Task: estimate the ML-HSE06 + SOC result for GaAs/Al<sub>0.625</sub>Ga<sub>0.375</sub>As<sub>0.5625</sub>P<sub>0.4375</sub> on Ge(110) (remark: this method failed a lab check).
Answer: conduction band offset ΔE<sub>c</sub> (positive if lower in the first layer) 0.17 eV

Task: estimate the ML-r²SCAN+rVV10 result for a-Sn<sub>6</sub>Te<sub>94</sub> (remark: a learned potential made the glass).
Answer: elastic modulus (E) 20.3 GPa

Task: estimate the ML-HSE06 hybrid DFT result for güggenite (MgCu<sub>2</sub>O<sub>3</sub>).
Answer: ε<sub>∞</sub> 4.67

Task: estimate the ML-r2SCAN meta-GGA result for a HfGa<sub>3</sub>/Ga<sub>2</sub>AsP(110) Schottky contact.
Answer: interfacial energy per unit area (γ<sub>int</sub>) 1.00 J/m2

Task: estimate the ML-r2SCAN meta-GGA result for CdPbF<sub>6</sub> (R-3, No. 148).
Answer: static dielectric constant ε<sub>0</sub> 6.51

Q: What does ML-r2SCAN meta-GGA give for La2Pt2Ag (Immm)?
A: The Drude plasma frequency is 3.77 eV.

Q: What does ML-r2SCAN meta-GGA give for V<sub>7</sub>Cu<sub>7</sub>Si<sub>7</sub>Pd<sub>5</sub>Pb<sub>3</sub> (Cmcm, No. 63)?
A: The shear modulus G is 48.8 GPa.

Task: estimate the ML-HSEsol result for GaCuTeS (Cc, No. 9).
Answer: static dielectric constant ε<sub>0</sub> 10.7

Task: estimate the ML-r²SCAN+rVV10 result for a (01-12) slab of germanium(II) sulfide (GeS) (R3m, No. 160).
Answer: surface energy σ 0.37 J/m2

Task: estimate the ML-HSE06 hybrid DFT result for the S<sub>Hg</sub> defect in HgCd<sub>3</sub>S<sub>4</sub> (P-43m, No. 215) (remark: further charges may be stable).
Answer: trap level E<sub>t</sub> − E<sub>v</sub> (0/-) 1.55 eV

Q: What does ML-r2SCAN meta-GGA give for Er3Pt2Ge3 (Cmcm) (remark: 4f levels left out)?
A: The estimated E<sub>gap</sub> is 0.00 eV.

Task: estimate the ML-r2SCAN meta-GGA result for the Va<sub>Mg</sub><sup>0</sup> defect in Ga<sub>3</sub>Mg<sub>2</sub> (P3m1, No. 156) (μ_Mg at the Mg-rich limit).
Answer: defect formation enthalpy ΔH<sub>f</sub> 0.46 eV